Estimated by a model fitted to DFT

estimated r²SCAN+rVV10 run on Pt3Sn(111) on a MoO3(100) substrate (remark: this method failed a lab check: a work of adhesion's change between two substrates) finished: interfacial cleavage energy = 0.7 J/m²
estimated r²SCAN+rVV10 run on hexagonal MoTe2(0001)/tetragonal Ba2CaWO6(110) finished: work of separation (WoS) = 0.4 J/m²
estimated r²SCAN+rVV10 run on cubic Ir(111)/orthorhombic Cu2GeTe3(121) finished: work of separation (WoS) = 2.6 J/m²
estimated r²SCAN+rVV10 run on Fm-3m HoS(100) on Pnma LaGaO3(100) (remark: this method failed a lab check: work of separation) finished: work of separation (WoS) = 1.5 J/m²
estimated r²SCAN+rVV10 run on rhombohedral PdCoO2(0001)/cubic Li2AgSb(110) (remark: this method failed a lab check: work of separation) finished: work of separation (WoS) = 3.1 J/m²
estimated r²SCAN+rVV10 run on Cu3Au-type NbIr3(110)/orthorhombic La3TaO7(001) (remark: this method failed a lab check: work of separation) finished: work of separation (WoS) = 2.6 J/m²
estimated r²SCAN+rVV10 run on hexagonal Zn(0001)/B2 PrCd(111) finished: work of separation (WoS) = 1.8 J/m²
estimated r²SCAN+rVV10 run on cubic ZrIr3(100)/orthorhombic CaZrO3(010) (remark: this method failed a lab check: work of separation) finished: work of separation (WoS) = 2.6 J/m²